Surrogate-model predictions

wurtzite AlN [P63mc], B on Al's site next to interstitial vanadium (V, which isn't a vacancy) by ML-predicted DFT-HSE06 (remark: shallow levels aren't counted) → (+1/0) level relative to the valence band maximum 4.32 eV
low quartz (SiO₂), Naᵢ-Mg_Si by ML-predicted DFT-HSE06 (remark: shallow levels aren't counted) → (0/−1) level relative to the valence band maximum 2.1 eV
monoclinic HfO₂ [P2₁/c, no. 14], Naᵢ-Nb_Hf by ML-DFT-HSE06 (remark: shallow levels aren't counted) → (0/−1) level relative to the valence band maximum 5.64 eV
ZrSiO4 [I41/amd], In on Si's site next to O on Zr's site by ML-DFT-HSE06 (remark: shallow levels aren't counted) → (−4/−5) level relative to the valence band maximum 5.64 eV
alpha-CaF₂, Zr_Ca-Li_Ca by ML-estimated DFT-HSE06 (remark: shallow levels aren't counted) → (0/−1) level relative to the valence band maximum 8.12 eV
zinc-blende InP, V_In-Fe_In by surrogate DFT-HSE06 (remark: shallow levels aren't counted) → (−1/−2) level relative to the valence band maximum 0.7 eV
diamond-cubic Ge [Fd-3m], Sb on Ge's site next to interstitial Na by ML-estimated DFT-HSE06 (remark: shallow levels aren't counted) → (+2/0) level relative to the valence band maximum 0.62 eV
ordered Hf₀.₅Zr₀.₅O₂ [Pc, no. 7], S_O-Mn_Zr, ordered alloy by surrogate DFT-HSE06 (remark: shallow levels aren't counted) → (+5/+3) level relative to the valence band maximum 1.17 eV
4H-SiC, V_C-Sb_Si by ML-estimated DFT-HSE06 (remark: shallow levels aren't counted) → (0/−1) level relative to the valence band maximum 2.27 eV
wurtzite BeO [P6₃mc, no. 186], Cuᵢ-In_Be by surrogate DFT-HSE06 (remark: shallow levels aren't counted) → (+1/0) level relative to the valence band maximum 6.02 eV
cubic Sc₂O₃, Cᵢ-Ga_O by ML-predicted DFT-HSE06 (remark: shallow levels aren't counted) → (+5/+3) level relative to the valence band maximum 1.79 eV
ZnTe [F-43m], C on Zn's site next to Ge on Zn's site by ML-predicted DFT-HSE06 (remark: shallow levels aren't counted) → (0/−2) level relative to the valence band maximum 1.85 eV